Estimates from a network trained on simulations for known or invented materials (not simulated directly):

ML-r2SCAN+rVV10 predicts that Am₂Nb₃O₁₀ in Pbcn, No. 60 has a density of 7.9 g/cm³.

ML-r2SCAN+U predicts that SrMn₂(P₂O₇)₂ in P-1, No. 2 has a vibrational free energy (298 K) of 71 meV/atom.

ML-r2SCAN+rVV10 gives Gd₃InS₆ in P1, No. 1 (at T = 300 K) a median speed (heat carriers) of 2.2 km/s.

ML-r2SCAN shifted to the HSE06 gap predicts that BaLi₂ZrF₈ in Pmmm, No. 47 has a refractive index at 589 nm of 1.5.

ML-HSE06 + spin-orbit coupling predicts that the ZnₓCd₁₋ₓSe (x = 0.0625)–In₀.₅Al₀.₂₅Ga₀.₂₅As₀.₈₇₅Sb₀.₁₂₅ heterointerface, pseudomorphic on GaSb(001) has an estimated second layer's gap of 0.52 eV.

ML-HSE06 gives Si₈H₁₆N₂O₆ in P2₁/c, No. 14 an estimated band gap with spin-orbit coupling of 6.4 eV.

ML-r2SCAN predicts that Ba₂Cu₃Ge in Pmm2, No. 25 has an absorption of a small sphere in water (700 to 1350 nm) of 6.4 μm²/μm³.

ML-r2SCAN predicts that Ca₂BiO₂(AsO₄) in Cmc2₁, No. 36 has a mean sound speed of 2.8 km/s.

ML-HSE06 predicts that BaAgAuTe₂ in Cmme, No. 67 has an estimated band gap with spin-orbit coupling of 1.0 eV.

ML-r2SCAN gives Ti₂CrNi in Fm-3m, No. 225 a permittivity at 633 nm (ε2) of 25.

ML-r2SCAN shifted to the HSE06 gap predicts that ordered Mg₂Sn₀.₅Ge₀.₅ in P4/mmm, No. 123 has a refractive index at 589 nm (across c) of 5.0.

ML-r2SCAN gives YCo₂Si₇W in Pmn2₁, No. 31 a reflectance (450 nm) of 50 %.